{"formula": "BaAs2O4", "sg": "P42/mbc", "case": "at 300 K", "xc": "ML-r2SCAN", "percentage of κ_lat carried by phonon coherences": 14}
{"formula": "CuCdV2O7", "sg": "C2, No. 5", "case": "evaluated at temperature T = 300 K", "xc": "ML-r2SCAN", "percentage of κ_lat carried by phonon coherences": 29}
{"formula": "Ba2CoSbO6", "sg": "Fm-3m, No. 225", "case": "evaluated at temperature T = 300 K", "xc": "ML-r²SCAN+U", "percentage of κ_lat carried by phonon coherences": 6}
{"formula": "ordered CdSe0.25S0.75", "sg": "P-43m, No. 215", "case": "evaluated at temperature T = 300 K", "xc": "ML-r2SCAN", "percentage of κ_lat carried by phonon coherences": 2}
{"formula": "Pr3MoO6H3", "sg": "P63/m", "case": "at 300 K", "xc": "ML-r2SCAN", "percentage of κ_lat carried by phonon coherences": 13}
{"formula": "CsAg3S2", "sg": "P-3m1, No. 164", "case": "evaluated at temperature T = 300 K", "xc": "ML-r²SCAN+rVV10", "percentage of κ_lat carried by phonon coherences": 12}
{"formula": "BaLa2ZnO5", "sg": "I4/mcm, No. 140", "case": "evaluated at temperature T = 300 K", "xc": "ML-r2SCAN", "percentage of κ_lat carried by phonon coherences": 18}
{"formula": "TiPdSeO6", "sg": "P-31c, No. 163", "case": "evaluated at temperature T = 300 K", "xc": "ML-r²SCAN+U", "percentage of κ_lat carried by phonon coherences": 4}
{"formula": "CuZnV2O7", "sg": "C2", "case": "at 300 K", "xc": "ML-r2SCAN", "percentage of κ_lat carried by phonon coherences": 30}
{"formula": "Rb3Ba2UO6", "sg": "C2/m, No. 12", "case": "evaluated at temperature T = 300 K", "xc": "ML-r²SCAN+U", "percentage of κ_lat carried by phonon coherences": 13}
{"formula": "Sr3ZnSb2O9", "sg": "P-3m1, No. 164", "case": "evaluated at temperature T = 300 K", "xc": "ML-r2SCAN", "percentage of κ_lat carried by phonon coherences": 19}
{"formula": "NdZnPO", "sg": "R-3m", "case": "at 300 K", "xc": "ML-r2SCAN", "percentage of κ_lat carried by phonon coherences": 1}
{"formula": "Sr3BCPCl2", "sg": "Pnma, No. 62", "case": "evaluated at temperature T = 300 K", "xc": "ML-r2SCAN", "percentage of κ_lat carried by phonon coherences": 11}
{"formula": "ZrPdTeO6", "sg": "P-31c, No. 163", "case": "evaluated at temperature T = 300 K", "xc": "ML-r²SCAN+U", "percentage of κ_lat carried by phonon coherences": 4}
{"formula": "H2GeO3", "sg": "Cmc21, No. 36", "case": "evaluated at temperature T = 300 K", "xc": "ML-r2SCAN", "percentage of κ_lat carried by phonon coherences": 5}
{"formula": "Ca8N4Te", "sg": "F-43m, No. 216", "case": "evaluated at temperature T = 300 K", "xc": "ML-r2SCAN", "percentage of κ_lat carried by phonon coherences": 15}